Rough figures, taken from calculations and perturbed at random

SnO2, interstitial In in charge state +3, rutile / approximate HSE06 / migration enthalpy (along [0 0 1]) 0.77 eV
polar orthorhombic HfO2, Si_Hf-Ta_Hf complex / approximate HSE06 (remark: some electrons of Si_Hf–Ta_Hf(-4) may be the host's own; the host may rearrange around Si_Hf–Ta_Hf(-4)) / binding energy (positive if they attract) (Si_Hf(-2) + Ta_Hf(-2) → Si_Hf–Ta_Hf(-4)) 0.3 eV
bixbyite In2O3, Zn_In substitutional defect as a nearest neighbour of Zn substituting for In / approximate HSE06 (remark: the host may rearrange around Zn_In–Zn_In(+1)) / +1/0 ionization level above the VBM 0.49 eV
tetragonal SrTiO3, Mg on Ti's site next to Nb on Ti's site / approximate HSE06 (remark: sensitive to the host's soft mode; the perfect host can distort, which the reference lacks; the host may rearrange around Mg_Ti(0)) / binding energy in the neutral charge state 2.18 eV
HfZrO4, +1 state of mobile interstitial H, ordered ferroelectric / approximate r2SCAN / migration energy (within the (0 1 0) plane) 0.98 eV
wurtzite GaN, substitutional F on the N site with Zn occupying one Ga site as its nearest neighbour / approximate HSE06 / binding energy with the Fermi level at the valence band's top 1.27 eV
La2O3 (space group P-3m1), mobile interstitial Ar with charge 0, hexagonal / approximate r2SCAN / hopping barrier for long-range diffusion (within the (0 0 1) plane) 0.67 eV
Al2O3 (space group C2/m), interstitial Ta atom [+2], θ-phase, unpaired electrons: 1 / approximate r2SCAN / energy barrier for diffusion (excluding formation) (along [0 0 1]) 1.84 eV
zircon-type ZrSiO4, single O vacancy and P at a site normally held by Si on neighbouring sites / approximate HSE06 / thermodynamic -1/-3 level above the valence band 5.35 eV
WS2 (space group P63/mmc), Ta atom at an interstitial site carrying total charge 0, bulk 2H, unpaired electrons: 5 / approximate r2SCAN (remark: If the spin changes on the way, to 1 unpaired electrons, the barrier in r2SCAN could be as low as 1.19 eV; If the spin changes on the way, to 1 unpaired electrons, the barrier in HSE06 could be as low as 1.63 eV; If the spin changes on the way, to 3 unpaired electrons, the barrier in r2SCAN could be as low as 1.25 eV; If the spin changes on the way, to 3 unpaired electrons, the barrier in HSE06 could be as low as 1.65 eV) / migration enthalpy (within the (0 0 1) plane) 1.73 eV
sinoite (Si2N2O), missing Si atom beside a F_O substitution / approximate HSE06 (remark: the host may rearrange around F_O–v_Si(0); v_Si can rearrange into a lower defect) / energy gain upon F_O(+1) + v_Si(-1) → F_O–v_Si(0) 3.96 eV
CaF2, substitutional Ti on the Ca sublattice diffusing with a Ca vacancy carrying total charge 0, fluorite-type / approximate r2SCAN / kinetic barrier to long-range diffusion (in all three dimensions) 1.41 eV
zinc-blende ZnS (space group F-43m), Cl on S's site / approximate HSE06 (remark: the host may rearrange around Cl_S(-1); at or just beyond a band edge in HSE06) / ε(+1/-1) above the valence band maximum 3.33 eV
4H-SiC (space group P63mc), Cl_C substitution next to a H atom at an interstitial site / approximate HSE06 / transition level above valence band (+2/+1) 2.52 eV
cubic Sc2O3 (space group Ia-3), vacant O site beside a Zr atom occupying a Sc site / approximate HSE06 / ε(+1/0) referenced to the valence band edge 4.71 eV
Si3N4 (space group P63/m), interstitial Mn diffusion, β-phase, charge +2, unpaired electrons: 5 / approximate r2SCAN / migration barrier (along [0 0 1]) 0.23 eV